GaH2P3O10·2H2O (P2/c) was studied in ML-r2SCAN+rVV10, where its CBM effective mass equals 0.54 m₀.
Within ML-r2SCAN meta-GGA, Li2RhGa3 (10-11) (P63/mmc) is found to have an E_surf of 1.03 J/m².
Within an ML model of a dielectric-dependent hybrid + SOC, a β-Al1.25Ga0.75O3/β-Al0.75Ga1.25O3 heterostructure on a (−201) β-Al1.5Ga0.5O3 substrate (remark: this method failed a lab check) is found to have a ΔEv (first layer relative to the second layer) of -0.18 eV.
YSiBiPt2Rh (P42/n) was studied in ML-r2SCAN meta-GGA, where its G equals 36.0 GPa.
Zr3Tc2Zn (P4/mmm) was studied in ML-r2SCAN meta-GGA, where its E_f equals -0.40 eV/atom.
YHf4N6 (130) (Cmcm) was studied in ML-r2SCAN meta-GGA, where its meta-GGA (r2SCAN) adsorption energy for *Cl equals -2.70 eV.
Within ML-r2SCAN+rVV10 with HSE06 band edges, Pd (111)/LiF (110) is found to have a φBn of 6.49 eV.
Within ML-HSE06 hybrid DFT, As on Se's site in MoSe2 (P63/mmc) (remark: further charges may be stable) is found to have a trap level Et − Ev (+/0) of 0.01 eV.